Machine-learning estimates for materials that may not exist (not calculations):

1. YCu3O3 in Pnna: ML-r2SCAN (remark: without LO-TO splitting) ω_max(Γ) 658 1/cm
2. In2MgZrO6 in Ibca: ML-HSE06 (remark: without LO-TO splitting) ω_max(Γ) 698 1/cm